Estimated by a model fitted to DFT

Compound & Symmetry & Case & Theory & Migration barrier [eV] \\
\hline
polar orthorhombic HfO$_2$ & - & O-vacancy-assisted migration of O-site C, 2+ charge state & ML-predicted HSE06 & 1.67 \\
SiC & F-43m & Mo migration by the interstitial mechanism, 3C, charge +2 & estimated HSE06 & 2.59 \\
zinc-blende ZnSe & - & Zn-vacancy-assisted migration of Zn-site Ta, 2- charge state & surrogate r2SCAN & 1.66 \\
cuprite Cu$_2$O & - & migration of the W interstitial, 4+ charge state & estimated HSE06 & 1.44 \\